Surrogate-model predictions for known or invented materials

Crystal & Symmetry & Functional & Hole density-of-states effective mass [m₀] \\
\hline
Rb$_2$Mg(SeO$_3$)$_2$ & No. 166 & ML-r2SCAN & 14.7 \\
GdAgSe$_2$ & No. 109 & ML-r2SCAN+rVV10 & 1.07 \\
LiCa$_2$NpO$_6$ & No. 146 & ML-r2SCAN & 10.4 \\
V$_2$H$_{18}$C$_{14}$S$_5$O$_5$ & No. 4 & ML-r2SCAN+rVV10 & 8.7 \\
MgIn$_2$(P$_2$O$_7$)$_2$ & No. 15 & ML-r2SCAN & 6.8 \\
AsS$_4$I$_3$Br$_4$ & No. 15 & ML-r2SCAN+rVV10 & 4.8 \\
Ba$_3$Sc$_2$P$_4$O$_{12}$ & No. 139 & ML-r2SCAN & 3.05 \\
K$_3$UNb$_2$O$_9$ & No. 164 & ML-r2SCAN+U & 33.1 \\
Rb$_3$GdO$_3$ & No. 14 & ML-r2SCAN+U & 10.5 \\
LuF$_3$ & No. 148 & ML-r2SCAN+U+rVV10 & 16.3 \\
Na3GaS3 & R3m & ML-r2SCAN+rVV10 & 4.3 \\
HoZr$_3$BO$_9$ & No. 13 & ML-r2SCAN & 5.8 \\
Rb$_2$LiGa$_3$F$_{12}$ & No. 166 & ML-r2SCAN & 20.8 \\
RaCa(BO$_3$)F & No. 8 & ML-r2SCAN & 3.70 \\
C$_6$H$_5$BF$_2$O$_2$ & No. 14 & ML-r2SCAN+rVV10 & 7.8 \\
HfTiN2Br2 & Pmm2 & ML-r2SCAN+rVV10 & 1.06 \\
Sr$_3$Nb$_4$O$_{12}$F$_2$ & No. 166 & ML-r2SCAN & 6.5 \\
Li$_3$Ca$_3$La$_3$Cd$_2$Se$_{11}$ & No. 15 & ML-r2SCAN+rVV10 & 1.41 \\
K4CeAc3Se8 & R-3m & ML-r2SCAN+rVV10 & 19.2 \\
Cs5NbTe4F2 & Amm2 & ML-r2SCAN+rVV10 & 3.44 \\
N$_{13}$H$_{10}$TeO$_5$ & No. 2 & ML-r2SCAN+rVV10 & 8.9 \\
In$_2$SnBr$_8$ & No. 12 & ML-r2SCAN+rVV10 & 4.3 \\
Ba$_3$TbCrO$_6$ & No. 167 & ML-r2SCAN+U & 14.3 \\
Cs$_2$TlNpO$_6$ & No. 225 & ML-r2SCAN & 8.8 \\
NH$_4$N$_2$TeO$_2$F$_5$ & No. 11 & ML-r2SCAN+rVV10 & 12.0 \\
Na$_3$Li$_2$AgF$_6$ & No. 65 & ML-r2SCAN & 13.4 \\
CsRbSnSeS$_2$ & No. 12 & ML-r2SCAN+rVV10 & 3.44 \\
Zn2V2O7 & P21/c & ML-r2SCAN+U & 3.50 \\
BaCuPuS3 & Cmcm & ML-r2SCAN & 1.63 \\
orthorhombic KRb₄GeAs₃ & No. 62 & ML-r2SCAN+rVV10 & 4.3 \\
C$_{14}$H$_{14}$Cu$_2$I$_2$N$_4$ & No. 2 & ML-r2SCAN+rVV10 & 10.4 \\
Li$_2$Pb(OH)$_6$ & No. 140 & ML-r2SCAN+rVV10 & 6.5 \\